Estimates, from a fitted model

For each compound: ML-estimated C11 [gigapascals]; ML-estimated mean atomic volume [Å³]
KI0.08Br0.92 34.4 36.8
FeB2Ru 417 9.06
Ta0.0229Nb0.7391B2 557 9.07
Eu2Mg17 63 25.5
Mo0.99W0.01NbV 334 15.82
Mo3Sb3.48Te3.52 (Im-3m, No. 229) 167 23.0
Cd3SO6 124 13.28
SrSm2CuO5 213 13.76
Li0.96Ge0.04 16.0 20.8
Yb2Hf2O7 337 12.49
Co4Si3 335 11.49
SeCl6 13.1 27.6
Fe2.925Sr0.081Mg0.069Al1.9Si3O7.2Se4.8 121 17.09
Mg0.9Nb0.1PbO3 227 12.24
ScBr3 39.2 30.5
Nb0.909Ga0.2B1.8 521 9.61
Ti0.75Rh0.25C0.91 434 10.37
K2Sr2ZnI4Br4 28.7 37.3
Re0.98I0.02 579 14.92
V8Cu 248 13.63
TiC0.99Sn0.01 497 10.69
Sc8Sb3SeS3 134 20.9
Yb5Mg24 60 26.4
K2.4Li1.6Si23 141 19.64